{"formula": "Ag2AuGa2", "sg": "P4/mbm", "xc": "ML-r2SCAN meta-GGA", "product of resistivity and electron mean free path along the most favourable axis [×10⁻¹⁶ Ω m²]": 12.6}
{"formula": "VTaC", "sg": "P-62m", "xc": "ML-r2SCAN meta-GGA", "product of resistivity and electron mean free path along the most favourable axis [×10⁻¹⁶ Ω m²]": 25.7}
{"formula": "ScNi4Al3", "sg": "R-3m", "xc": "ML-r2SCAN meta-GGA", "product of resistivity and electron mean free path along the most favourable axis [×10⁻¹⁶ Ω m²]": 9.8}
{"formula": "SrCaZn", "sg": "I4mm", "xc": "ML-r2SCAN meta-GGA", "product of resistivity and electron mean free path along the most favourable axis [×10⁻¹⁶ Ω m²]": 15.1}